PtSn₄S₃ [Pm, No. 6]
functional: ML-r²SCAN+rVV10
DOS(EF): 0.159 per eV per atom

hexagonal La(0001) on a TiN(100) substrate
functional: ML-r²SCAN+rVV10
shortest interatomic distance across the interface: 2.54 angstrom